Surrogate-model predictions for possibly hypothetical materials (not simulated directly)

Calculations on Ta3Ni4Pt2 in #69 with ML-DFT-r2SCAN yield a transverse speed of sound of 2.35 km s⁻¹.

Calculations on SrNi3O9 in #12 with ML-DFT-r2SCAN yield an unscreened Drude plasma frequency ħω_p of 1.62 eV.

With ML-r2SCAN+rVV10, we obtain for GeSn4 in R-3m a magnetization M of 0.000 μB/atom.

Calculations on a vacant Dy site in Dy2TiO5 in #62 (in the growth that favours it most) with ML-r2SCAN with HSE06 band edges (remark: further charges may be stable) yield a formation energy at the VBM for charge state +2 of 3.99 eV.

With ML-DFT-r2SCAN, we obtain for Ga3ZrRh2 in P4/mmm an electronic DOS g(EF) of 0.412 per eV per atom.

With ML-DFT-r2SCAN, we obtain for BaLa3Gd5Ru2Rh8 in #123 a DOS at the Fermi level of 0.439 per eV per atom.

Calculations on TiMn4P2 in #136 with ML-DFT-r2SCAN yield a plasma frequency along the direction where it is highest of 2.29 eV.

With ML-r2SCAN+rVV10, we obtain for AuCrSe2 in #166 a single-crystal elastic constant C33 of 269 GPa.

With ML-DFT-r2SCAN, we obtain for Lu4BiAuS8 in #217 an estimated volume deformation potential of the minimum direct band gap of 0.92 eV.

With ML-DFT-r2SCAN, we obtain for Cd5Sb4 in #59 a magnetization M of 0.000 μB/atom.

Calculations on MnRh6Ge6 in #191 with ML-DFT-r2SCAN yield a widest gap in the phonon density of states of 0 cm^-1.

With ML-DFT-r2SCAN, we obtain for RuGe6Rh in P-6m2 a longitudinal acoustic velocity of 5.04 km s⁻¹.

With ML-DFT-r2SCAN, we obtain for ScHf2Pd4Si4 in #71 a cohesive energy with SOC of 5.59 eV atom⁻¹.

Calculations on Hf2AgAu in Pmma with ML-DFT-r2SCAN yield an estimated band gap including spin-orbit coupling of 0.00 eV.

With ML-DFT-r2SCAN, we obtain for CeMgSbN in #129 an electron effective mass along c of 13.4 mₑ.

Calculations on a neutral vacant S site in Ca3Y4S8 in #12 with ML-DFT-r2SCAN yield a ΔM_tot per vacancy of 0.001 μ_B.

With ML-DFT-r2SCAN, we obtain for Cu2ScSe2S in C2/m a single-crystal elastic constant C11 of 93 GPa.

Calculations on MnZnIr6RhW3 in #156 with ML-DFT-r2SCAN yield a reflectivity for light of wavelength 650 nm of 59.2 %.

With ML-r2SCAN+rVV10 and r2SCAN, we obtain for Ba2SiPo2Se2 in P21/m a highest polar longitudinal optical phonon frequency of 432 cm^-1.

Calculations on Th6Sn5Ge in #65 with ML-DFT-r2SCAN yield an ε2^inter(5 eV) of 10.2.

With ML-DFT-r2SCAN, we obtain for ScAu3Ru4 in Pmmm an ε2^inter(1.5 eV) of 37.5.

With ML-DFT-r2SCAN, we obtain for Zr(O2)(SO4) in #62 a phonon free energy at 100 K of 86.3 meV per atom.

Calculations on a-Al0.61Si0.39O1.03N0.44 with ML-r2SCAN with HSE06's shift (remark: a learned potential made the glass; this method failed a lab check) yield a n(633 nm) of 1.756.

With ML-DFT-r2SCAN, we obtain for Y3Nb2O7 in I4/mmm an ε2^inter(0.75 eV) of 3.84.

With ML-DFT-r2SCAN, we obtain for NiCu6Al in #123 an average acoustic velocity of 2.99 km s⁻¹.

With ML-DFT-r2SCAN, we obtain for Nb2IrFe in P21/m a reflectivity for light of wavelength 450 nm of 56.2 %.

With ML-DFT-r2SCAN, we obtain for BeMgSn2P4 in #82 an estimated minimum vertical band gap in the presence of SOC of 1.46 eV.

Calculations on a-ZrO2-La2O3-Ta2O5-HfO2 (molar ratio 67.9:19.1:4.3:8.6) with ML-r2SCAN with HSE06's shift (remark: a learned potential made the glass; this method failed a lab check) yield a n(633 nm) of 2.129.

Calculations on Ni2SiO3(O2) in #187 with ML-r2SCAN+U shifted to the HSE06 gap yield a coefficient of direct absorption for 589 nm light of 6.9 per μm.

With ML-r2SCAN+rVV10, we obtain for KRhS2 in #166 a phonon free energy at 50 K of 40.0 meV per atom.

With ML-DFT-r2SCAN, we obtain for Nb2Rh2InSb in #122 an intensity of the strongest IR band of 1272 km/mol.

With ML-r2SCAN with spin–orbit coupling, we obtain for Mo7H8F2O2 in P-1 a spin-orbit-induced spin splitting in the valence band of 0.00 meV.